Predictions of a model fitted to DFT for real and hypothetical materials

We ran ML-r2SCAN shifted to the HSE06 gap on monoclinic AgInAs2O7 (C2/c, #15) and found that its photovoltaic efficiency limit of a 0.5 μm film from direct optical transitions is 2 %.
When monoclinic CdN4H10F6 (P21/c, #14) is calculated with ML-r2SCAN+rVV10 shifted to the HSE06 gap, the photovoltaic efficiency limit of a 0.5 μm film from direct optical transitions is 0 %.
We ran ML-r2SCAN+rVV10 shifted to the HSE06 gap on MgGeS2 (R-3m) and found that its photovoltaic efficiency limit of a 0.5 μm film from direct optical transitions is 9 %.
We ran ML-r2SCAN+rVV10 shifted to the HSE06 gap on triclinic K2ScTiSe4 (P-1, #2) and found that its photovoltaic efficiency limit of a 0.5 μm film from direct optical transitions is 19 %.
When monoclinic Na3OF (P21/c, #14) is calculated with ML-r2SCAN shifted to the HSE06 gap, the photovoltaic efficiency limit of a 0.5 μm film from direct optical transitions is 2 %.
When cubic CdSe (cadmium selenide) (F-43m, #216) is calculated with ML-r2SCAN shifted to the HSE06 gap with spin–orbit coupling, the photovoltaic efficiency limit of a 0.5 μm film from direct optical transitions is 29 %.
When In7AlAs8 (P213) is calculated with ML-r2SCAN+rVV10 shifted to the HSE06 gap, the photovoltaic efficiency limit of a 0.5 μm film from direct optical transitions is 26 %.
We ran ML-r2SCAN shifted to the HSE06 gap with spin–orbit coupling on rhombohedral ZrH2Se (R3m, #160) and found that its photovoltaic efficiency limit of a 0.5 μm film from direct optical transitions is 18 %.